These calculated values have been blurred a little, so none is exact

{"compound": "wurtzite gallium mononitride", "system": "Sc_Ga–v_N center", "method": "approximate HSE06", "pairing energy (Sc_Ga^{0} + v_N^{+3} ⇌ (Sc_Ga–v_N)^{+3}, isolated defects minus complex) [eV]": -0.28}